Surrogate-model predictions

The nearest-neighbour configuration of a vacancy left by a missing Ga atom and an interstitial Co atom in zinc-blende GaAs was studied in estimated HSE06 (remark: shallow levels aren't counted), where its 0/-1 thermodynamic level (from VBM) equals 0.17 eV.